# Surrogate-model predictions (not simulated directly)

compound; space group; theory; static electronic birefringence
RbTl2VCl5; Immm, orthorhombic; ML-r2SCAN+U+rVV10 shifted to the HSE06 gap; 0.036